1. Hf2Co3CuAl2 (space group P3m1, no. 156): ML-r²SCAN V/N 14.5 Å³/atom